Surrogate-model predictions

* monoclinic HfO2 (P21/c), Re substituting for Hf directly beside the Ti-on-Hf substitution: ML-estimated HSE06 binding energy, neutral complex from neutral partners 0.26 eV
* theta-Al2O3 (C2/m), nearest-neighbour pair of Sb occupying one Al site and the Zn_Al substitutional defect: ML-HSE06 binding energy of the complex formed via Sb_Al(+2) + Zn_Al(-1) → Sb_Al–Zn_Al(+1) 1.14 eV
* ZrO2, interstitial Cr in the +3 charge state, tetragonal: ML-predicted HSE06 kinetic barrier to long-range diffusion 2.4 eV
* 4H-SiC (P63mc), Se substituting for C immediately neighbouring the C vacancy: surrogate HSE06 binding energy (positive if they attract) (between neutral defects) 2.84 eV
* α-quartz SiO2, Ga_O substitutional defect with the S_O substitutional defect as its nearest neighbour: ML-HSE06 (remark: shallow levels aren't counted) (+2/+1) level measured from the valence band maximum 1.88 eV
* wurtzite GaN (P63mc), interstitial Ga in the first coordination shell of a single H interstitial: ML-HSE06 (remark: shallow levels aren't counted) position of the +2/0 level above the VBM 2.55 eV
* C (Fd-3m), mobile interstitial As [0], diamond-cubic: ML-estimated r2SCAN energy barrier for diffusion (excluding formation) 3.96 eV